These calculated values have been blurred a little, so none is exact.

At the approximate hybrid DFT (HSE06) level, the pair binding energy for neutral defects (positive = bound) for the Ca_{Ga}–Fe_{Ga} pair in hexagonal GaN is 0.55 eV.
The pair binding energy for neutral defects (positive = bound) that approximate hybrid DFT (HSE06) assigns to the Ga_{Si}–C_{i} pair in diamond cubic Si is 0.85 eV.
In the case of the F_{O}–V_{Ti} pair in rutile TiO2 (P4_2/mnm) (remark: sensitive to the host's soft mode; the host may rearrange around F_O–v_Ti(0); F_O–v_Ti can rearrange into a lower defect; the host may rearrange around v_Ti(0)), the pair binding energy for neutral defects (positive = bound) from approximate hybrid DFT (HSE06) is about 2.16 eV.
If you need the pair binding energy for neutral defects (positive = bound) for Al on Zr's site next to Ca on Zr's site in monoclinic ZrO2 (P21/c) (remark: the host may rearrange around Al_Zr–Ca_Zr(0); the host may rearrange around Ca_Zr(0)), approximate hybrid DFT (HSE06) gives about 0.79 eV.
The table lists the approximate hybrid DFT (HSE06) pair binding energy for neutral defects (positive = bound) for the N_{O}–Sr_{Hf} pair in monoclinic HfO2 (P2_1/c) (remark: N_O–Sr_Hf(0) has rearranged away from the named sites; the host may rearrange around N_O–Sr_Hf(0); the host may rearrange around Sr_Hf(0)) as 2.2 eV.
Turning to Ge on Ga's site next to a vacancy of Ga in wurtzite GaN (P63mc), the approximate hybrid DFT (HSE06) pair binding energy for neutral defects (positive = bound) amounts to about 2.62 eV.
Going by approximate hybrid DFT (HSE06), the pair binding energy for neutral defects (positive = bound) for the F_{O}–H_{i} pair in baddeleyite-type HfO2 should be about 3.0 eV.
Our approximate hybrid DFT (HSE06) estimate of the pair binding energy for neutral defects (positive = bound) for As on C's site next to As on C's site in C (Fd-3m) (remark: As_C–As_C(0) has rearranged away from the named sites; the host may rearrange around As_C–As_C(0); As_C–As_C(0) may not be converged) is about 1.06 eV.
Going by approximate hybrid DFT (HSE06), the pair binding energy for neutral defects (positive = bound) for the S_{C}–N_{i} pair in 4H-SiC (P6_3mc) (remark: N_i can rearrange into a lower defect) should be 1.88 eV.
In this work, the pair binding energy for neutral defects (positive = bound) for O on N's site next to O on N's site in BN (F-43m) at the approximate hybrid DFT (HSE06) level is about 2.1 eV.
According to approximate hybrid DFT (HSE06), the pair binding energy for neutral defects (positive = bound) for the P_{Te}–V_{Te} pair in zinc-blende CdTe (F-43m) equals 1.0 eV.
The approximate hybrid DFT (HSE06) data give the pair binding energy for neutral defects (positive = bound) for the Al_{La}–Y_{La} pair in hexagonal La2O3 as 0.44 eV.
Here the pair binding energy for neutral defects (positive = bound) for the Zn_{Ga}–Zn_{Ga} pair in zinc-blende GaAs is given by approximate hybrid DFT (HSE06) as about 0.09 eV.
